Surrogate-model predictions

P6$_{3}$/mmc Ti(0001) grown on Cmcm Hf$_{3}$AlN(010) | ML-predicted r2SCAN+rVV10 | ideal work of separation 4.01 J/m²
Fd$\bar{3}$m HfMo$_{2}$(110) grown on F$\bar{4}$3m GaN(100) | ML-predicted r2SCAN+rVV10 (remark: this method failed a lab check: work of separation) | ideal work of separation 5.26 J/m²
P$\bar{3}$m1 PtSe$_{2}$(0001) grown on I$\bar{4}$2d AgGaS$_{2}$(110) | ML-predicted r2SCAN+rVV10 (remark: this method failed a lab check: work of separation) | ideal work of separation 0.28 J/m²
R$\bar{3}$m HgIn(10$\bar{1}$4) grown on P$\bar{3}$m1 Sb$_{2}$Te(0001) | ML-predicted r2SCAN+rVV10 | ideal work of separation 0.62 J/m²
P6$_{3}$/mcm Sc$_{5}$Ge$_{3}$(10$\bar{1}$0) grown on F$\bar{4}$3m AlAs(110) | ML-predicted r2SCAN+rVV10 (remark: this method failed a lab check: work of separation) | ideal work of separation 2.06 J/m²
Fm$\bar{3}$m Rh$_{2}$P(100) grown on Fm$\bar{3}$m Cs$_{2}$TeBr$_{6}$(100) | ML-predicted r2SCAN+rVV10 (remark: this method failed a lab check: work of separation) | ideal work of separation 0.54 J/m²
Fe(110) on K-ended KMgF3(001) (cubic perovskite structure) | ML-predicted r2SCAN+rVV10 (remark: this method failed a lab check: a work of adhesion's change between two substrates) | ideal work of separation 0.27 J/m²
Al(001)/V-terminated V$_{3}$Si(001) (A15 structure) | ML-predicted r2SCAN+rVV10 (remark: this method has passed no lab check, and failed one on pairs that react) | ideal work of separation 3.6 J/m²
I4/mcm Ni$_{2}$B(211) grown on Fm$\bar{3}$m CoSi$_{2}$(110) | ML-predicted r2SCAN+rVV10 | ideal work of separation 4.15 J/m²
Cmcm ScGe$_{2}$(010) grown on Pmmn Cu$_{3}$Sn(001) | ML-predicted r2SCAN+rVV10 | ideal work of separation 1.91 J/m²
Fm$\bar{3}$m La(100) grown on Fm$\bar{3}$m BaO(100) | ML-predicted r2SCAN+rVV10 (remark: this method failed a lab check: work of separation) | ideal work of separation 1.29 J/m²
Fm-3m Al(110) on Pnma BaBr2(001) | ML-predicted r2SCAN+rVV10 (remark: this method failed a lab check: work of separation) | ideal work of separation 0.34 J/m²
Fm$\bar{3}$m ZrN(100) grown on Pnma PdGe(101) | ML-predicted r2SCAN+rVV10 | ideal work of separation 1.99 J/m²
Pm$\bar{3}$m TiTc(110) grown on Fd$\bar{3}$m LaPt$_{2}$(110) | ML-predicted r2SCAN+rVV10 | ideal work of separation 3.68 J/m²
Fd-3m C(111) on R-3c AlF3(0001) | ML-predicted r2SCAN+rVV10 | ideal work of separation 0.99 J/m²
I4/mmm La2BiO2(101) on P63/mmc MnSb(10-10) | ML-predicted r2SCAN+rVV10 | ideal work of separation 1.06 J/m²
Fm$\bar{3}$m Pb(111) grown on Fm$\bar{3}$m ScB$_{12}$(110) | ML-predicted r2SCAN+rVV10 | ideal work of separation 1.83 J/m²
Fd$\bar{3}$m ZrW$_{2}$(111) grown on P6$_{3}$/mmc Os(0001) | ML-predicted r2SCAN+rVV10 | ideal work of separation 6.42 J/m²
Fm$\bar{3}$m CoSi$_{2}$(110) grown on Pm$\bar{3}$m K$_{3}$OI(110) | ML-predicted r2SCAN+rVV10 (remark: this method failed a lab check: work of separation) | ideal work of separation 0.59 J/m²
Re(0001)/SiC(10$\bar{1}$0) (4H structure) | ML-predicted r2SCAN+rVV10 (remark: this method failed its lab check) | ideal work of separation 3.62 J/m²
P6$_{3}$/mmc Hf(0001) grown on R$\bar{3}$m GeSb$_{2}$Te$_{4}$(0001) | ML-predicted r2SCAN+rVV10 (remark: this method failed a lab check: work of separation) | ideal work of separation 1.88 J/m²
P$\bar{3}$1m CdAs$_{2}$O$_{6}$(10$\bar{1}$0) grown on Fm$\bar{3}$m KI(110) | ML-predicted r2SCAN+rVV10 | ideal work of separation 0.49 J/m²
P4/mmm BaNb$_{4}$O$_{6}$(100) grown on C2/m CuAl(001) | ML-predicted r2SCAN+rVV10 | ideal work of separation 2.35 J/m²
P4/mmm NbRu(110) on I4/mmm VNi3(112) | ML-predicted r2SCAN+rVV10 | ideal work of separation 5.09 J/m²